# Learned estimates of DFT results

We ran ML-DFT (r2SCAN) on Tl3IrCo2 (P4/mmm) and found that its max. plasma freq. is 3.8 eV.
When La2Si4InAl3 (P-4m2) is calculated with ML-DFT (r2SCAN), the max. plasma freq. is 5.8 eV.
When Ga2Mg3 (Immm) is calculated with ML-DFT (r2SCAN), the max. plasma freq. is 8.0 eV.
When IrAl3Si3 (Pnma) is calculated with ML-DFT (r2SCAN), the max. plasma freq. is 4.3 eV.
We ran ML-DFT (r2SCAN) on YNi2Al9 (I41/amd) and found that its max. plasma freq. is 3.9 eV.
When Cu3SiSe2Te2 (C2) is calculated with ML-DFT (r2SCAN), the max. plasma freq. is 3.1 eV.
We ran ML-DFT (r2SCAN) on Rh3Ni4Ir (C2/m) and found that its max. plasma freq. is 6.0 eV.
We ran ML-DFT (r2SCAN) on LaNi5Zn2 (P1) and found that its max. plasma freq. is 3.2 eV.